Estimates for ideal, clean interfaces

Task: estimate the ML-r²SCAN+rVV10 result for Pna21 ZnGeN2(010) on F-43m CdSe(110).
Answer: work of separation per unit area 0.69 J/m^2

Q: What does ML-r²SCAN+rVV10 give for P21/m ZrTe3(001) on Fm-3m Pt(111)?
A: The work of separation per unit area is 1.63 J/m^2.

Q: What does ML-r²SCAN+rVV10 give for the YTaO₄ (1̄11) (M′-fergusonite type)–Rh (111) interface (remark: this method failed a lab check: a work of adhesion's change between two substrates)?
A: The interface separation energy is 1.17 J/m^2.

Q: What does ML-r²SCAN+rVV10 give for a CaCN₂ (011̄2) [R3̄m]/B₆O (0001) [R3̄m] junction?
A: The work of separation per unit area is 1.3 J/m^2.

Task: estimate the ML-r²SCAN+rVV10 result for a ScNi₂ (100) [Fd3̄m]/Nb (110) [Im3̄m] junction.
Answer: work of separation per unit area 3.96 J/m^2

Q: What does ML-r²SCAN+rVV10 give for I4/mcm Cr5B3(001) on Im-3m Nb(100)?
A: The work of separation per unit area is 4.88 J/m^2.

Q: What does ML-r²SCAN+rVV10 give for a Th (100) [Fm3̄m]/GaAs (100) [F4̄3m] junction (remark: this method failed a lab check: work of separation)?
A: The work of separation per unit area is 2.92 J/m^2.

Q: What does ML-r²SCAN+rVV10 give for Al(001) on Ti-ended Ti2AlN(0001) (211 MAX structure) (remark: this method has passed no lab check, and failed one on pairs that react)?
A: The interface separation energy is 4.11 J/m^2.